Estimated by a model fitted to DFT

hexagonal La2O3 in P-3m1, complex of Ge at a site normally held by La and Sn on the La sublattice at nearest-neighbour separation | ML-estimated HSE06 (remark: shallow levels aren't counted) | location of ε(-4/-6) above the valence band edge 5.14 eV
h-BN in P63/mmc, complex of the N vacancy and the I_N substitutional defect at nearest-neighbour separation | estimated HSE06 (remark: shallow levels aren't counted) | 0/-1 thermodynamic level (from VBM) 4.63 eV